Crystal  Theory  Remark  Estimated Tauc gap energy E_T [eV]
amorphous Si74Hf26 oxide  ML-r²SCAN with HSE06's shift  a learned potential made the glass; this method failed a lab check  6.33
Zr0.46Ti0.32Sr0.22O1.78 glass  ML-r²SCAN with HSE06's shift  a learned potential made the glass; this method failed a lab check  4.53
hafnium lanthanum oxynitride glass (La/(Hf+La) = 0.35, N/(N+O) = 0.45)  ML-r²SCAN with HSE06's shift  a learned potential made the glass; this method failed a lab check  3.25
Se0.5Ge0.24As0.19Te0.07 glass  ML-r²SCAN with HSE06's shift  a learned potential made the glass; this method failed a lab check  1.29
amorphous Al72Co22Ta6 oxide  ML-r²SCAN with HSE06's shift  a learned potential made the glass; this method failed a lab check  4.41
Zr0.41Y0.25Ti0.22Hf0.12O1.88 glass  ML-r²SCAN with HSE06's shift  a learned potential made the glass; this method failed a lab check  4.48
silicon aluminum boron calcium oxynitride glass (Al/(Si+Al+B+Ca) = 0.27, B/(Si+Al+B+Ca) = 0.13, Ca/(Si+Al+B+Ca) = 0.12, N/(N+O) = 0.25)  ML-r²SCAN with HSE06's shift  a learned potential made the glass; this method failed a lab check  5.58
amorphous Ga85Sr15 oxide  ML-r²SCAN with HSE06's shift  a learned potential made the glass; this method failed a lab check  3.51